Machine-learning estimates, not calculations

With ML-predicted r2SCAN+rVV10, we obtain for P63/mmc Co(0001) on Pm-3m YPd3(100) a separation work of 3.22 J/m^2.
Calculations on R32 Ni3S2(10-11)/I4/m Ti4O5(101) with ML-predicted r2SCAN+rVV10 yield a separation work of 2.98 J/m^2.